Formula	Space group	System	Method	Result
Ba3MgGeN4	Pnna, orthorhombic	at a temperature of 300 K	ML-DFT (r2SCAN)	median mean free path of heat carriers 21 nm
ZrIn6Ni27As3P2	P4/mmm, tetragonal	-	ML-DFT (r2SCAN)	Debye temp. 405 K